Estimated by a model fitted to DFT

Q: What does surrogate r²SCAN+rVV10 give for trigonal GeO2(10-10) on top of rhombohedral ZnPtF6(01-12)?
A: The ideal work of separation is 1.7 J m⁻².

Q: What does surrogate r²SCAN+rVV10 give for orthorhombic Ag3Sn(021) on top of cubic Cu(100)?
A: The ideal work of separation is 2.35 J m⁻².

Task: estimate the surrogate r²SCAN+rVV10 result for cubic GdSb(100) on top of orthorhombic LaYO3(100) (remark: this method failed a lab check: work of separation).
Answer: ideal work of separation 1.28 J m⁻²

Q: What does surrogate r²SCAN+rVV10 give for Sc(0001) on B-ended Mo2B(001) (CuAl2 structure) (remark: this method has passed no lab check, and failed one on pairs that react)?
A: The ideal work of separation is 4.2 J m⁻².

Q: What does surrogate r²SCAN+rVV10 give for hexagonal MnAs(10-11) on top of rhombohedral MoS2(0001) (remark: this method failed a lab check: work of separation)?
A: The ideal work of separation is 0.55 J m⁻².

Task: estimate the surrogate r²SCAN+rVV10 result for Pm-3m AuZn(100) on F-43m CuCl(110) (remark: this method failed a lab check: work of separation).
Answer: ideal work of separation 1.28 J m⁻²

Q: What does surrogate r²SCAN+rVV10 give for cubic ZrMo2(100) on top of tetragonal Pd4S(001)?
A: The ideal work of separation is 5.23 J m⁻².

Task: estimate the surrogate r²SCAN+rVV10 result for hexagonal Re(0001) on top of hexagonal V2AlC(0001).
Answer: ideal work of separation 5.88 J m⁻²

Task: estimate the surrogate r²SCAN+rVV10 result for tetragonal PtS(100) on top of rhombohedral Sb2Te2Se(0001).
Answer: ideal work of separation 0.92 J m⁻²

Q: What does surrogate r²SCAN+rVV10 give for rhombohedral Ba3P2O8(01-15) on top of tetragonal BaO2(110)?
A: The ideal work of separation is 0.73 J m⁻².

Q: What does surrogate r²SCAN+rVV10 give for Pnma Pt2Ge3(001) on Fm-3m KBr(100) (remark: this method failed a lab check: work of separation)?
A: The ideal work of separation is 0.31 J m⁻².

Task: estimate the surrogate r²SCAN+rVV10 result for orthorhombic Ni3B(011) on top of tetragonal Hf5Te4(110).
Answer: ideal work of separation 2.47 J m⁻²

Task: estimate the surrogate r²SCAN+rVV10 result for cubic Li(110) on top of tetragonal ZnCN2(110) (remark: this method failed a lab check: work of separation).
Answer: ideal work of separation 1.18 J m⁻²

Task: estimate the surrogate r²SCAN+rVV10 result for Im-3m Mo(100) on R-3c TeO3(01-12) (remark: this method failed a lab check: work of separation).
Answer: ideal work of separation 6.14 J m⁻²

Q: What does surrogate r²SCAN+rVV10 give for hexagonal Co(10-10) on top of hexagonal VB2(10-11)?
A: The ideal work of separation is 4.34 J m⁻².

Q: What does surrogate r²SCAN+rVV10 give for orthorhombic Y4C5(110) on top of HfO2(010) [Pbca] (remark: this method failed a lab check: work of separation)?
A: The ideal work of separation is 1.93 J m⁻².